Crystal & Space group & Case & Method & Remark & Result \\
\hline
manganese antimonide gate on a-Al$_2$O$_3$ & - & - & ML-DFT (r2SCAN) & a learned potential made the glass & work per unit area to separate the interface without relaxation 0.16 J/m² \\
CuZn (110) on a potassium chloride (001) (rock salt structure) substrate & - & - & ML-r²SCAN+rVV10 with HSE06 band edges & - & n-type SBH 3.38 eV \\
C8H20Br4Sb2Pb & P21 & - & ML-hybrid DFT (HSE06) & - & estimated band gap 3.08 eV \\
film of P6/mmm ThNi$_2$ (10-11) on P6/mmm vanadium diboride (10-11) & - & - & ML-r²SCAN+rVV10 & this method failed a lab check & separation work 3.30 J/m² \\
Sr$_{18}$Zr$_2$Al$_3$In$_6$F$_5$ & No. 146 & - & ML-r²SCAN+rVV10 & - & bulk elastic modulus 34.5 GPa \\
Mg3AlB9C11 & I4mm & - & ML-DFT (r2SCAN) & - & estimated band gap 0.31 eV \\
CaHo$_2$S$_4$ & No. 62 & calculated at 300 K & ML-DFT (r2SCAN) & - & isotopically pure lattice thermal conductivity 2.61 W/(m K) \\
Yb3Sr2Ir6B6 & I4/mmm & (001) surface & ML-r²SCAN+rVV10 & - & surface formation energy 0.79 J/m² \\
Na$_3$AlF$_6$ & No. 33 & Al self-interstitial (Al$_{i}$) & ML-r²SCAN with HSE06 band edges & further charges may be stable & acceptor ionization energy (0/1-) 8.38 eV \\
largely disordered SrZr gate on a-HfO$_2$ & - & - & ML-DFT (r2SCAN) & a learned potential made the glass & work per unit area to separate the interface without relaxation 3.33 J/m² \\
Ca$_3$ZnSe$_4$ & No. 215 & - & ML-r²SCAN+rVV10 & - & estimated band gap 2.59 eV \\
non-crystalline SiO$_2$-Al$_2$O$_3$ (molar ratio 88.9:11.1) & - & - & ML-DFT (r2SCAN) & a learned potential made the glass & static relative permittivity 4.26 \\
Ti13C12 & R-3 & - & ML-DFT (r2SCAN) & - & estimated band gap 0.00 eV \\
Ag on c-BN(001) & - & - & ML-DFT (r2SCAN) & - & interface energy E$_{int}$ 5.07 J/m² \\
film of P4$_2$/mnm tin dioxide (110) on Fm-3m copper (100), coincidence cell 4 & - & - & ML-r²SCAN+rVV10 & this method failed a lab check & separation work 1.77 J/m² \\
Cr & No. 229 & palladium dissolved at low concentration & ML-DFT (r2SCAN) & - & dissolution energy from the elemental solute 0.51 eV \\
Ga$_2$SbAs & No. 122 & Mg on the Ga site (Mg$_{Ga}$) & ML-hybrid DFT (HSE06) & further charges may be stable & acceptor ionization energy (0/1-) 0.01 eV \\
non-crystalline Te$_{46}$Sb$_{35}$W$_{19}$ & - & - & ML-r²SCAN+rVV10 & a learned potential made the glass & tensile modulus 31.1 GPa \\
MgRuGa2 & Pnma & neutral Mg vacancy, Mg-rich & ML-DFT (r2SCAN) & - & formation energy E$_f$ 1.68 eV \\
film of Pnnm nickel diantimonide (010) on R-3m bismuth selenide (0001) & - & - & ML-r²SCAN+rVV10 & this method failed a lab check & separation work 0.32 J/m² \\
Sc$_6$LiP$_2$Se$_3$ & No. 12 & - & ML-DFT (r2SCAN) & - & plasma energy ħω_p 2.65 eV \\
CaGa$_2$Ge$_2$ & No. 139 & Ge_Ga–Ga_Ge double antisite, charge: 0 & ML-DFT (r2SCAN) & - & formation energy of a pair of neighbouring anti-site defects 0.46 eV \\
Mg$_2$Si & No. 225 & vacant Si site (Va$_{Si}$), Δμ at the growth limit of lowest defect ΔH$_f$ & ML-r²SCAN with HSE06 band edges & further charges may be stable & formation energy with the Fermi level at midgap 1.68 eV \\
non-crystalline Se$_{60}$As$_{19}$Ge$_{12}$Te$_9$ & - & - & an ML model of a learned potential & - & mass density 4.25 g/cm^3 \\
amorphous Al49Sr27Hf18Sc6 oxide & - & - & ML-DFT (r2SCAN) & a learned potential made the glass & static relative permittivity 11.7 \\
Sb(0001) on Zr-ended SrZrO3(101) (orthorhombic perovskite structure) & - & - & ML-r²SCAN+rVV10 with HSE06 band edges & - & n-type SBH 2.84 eV \\
La0.5Y0.5ScO3/AgTaO3 on Ba0.5Sr0.5ZrO3(001) & - & - & an ML model of a dielectric-dependent hybrid with spin–orbit coupling & this method failed a lab check & conduction band lineup (second layer measured from the first layer) -2.21 eV \\
amorphous La44B38Hf13Al5 oxide & - & - & ML-r²SCAN with HSE06's shift & a learned potential made the glass; this method failed a lab check & estimated Tauc optical gap 5.95 eV \\
non-crystalline ZnO-TiO$_2$-In$_2$O$_3$ (molar ratio 65.3:29.5:5.3) & - & - & ML-DFT (r2SCAN) & a learned potential made the glass & static relative permittivity 17.8 \\
W$_4$TiC$_5$ & No. 87 & - & ML-DFT (r2SCAN) & - & G-modulus 232 GPa \\
amorphous Co61Ni26Nb13 & - & - & ML-DFT (r2SCAN) & a learned potential made the glass & mass density 8.95 g/cm^3 \\
ScZnBi & No. 189 & Bi_Zn–Zn_Bi double antisite, charge: 0 & ML-DFT (r2SCAN) & - & formation energy of a pair of neighbouring anti-site defects 1.46 eV \\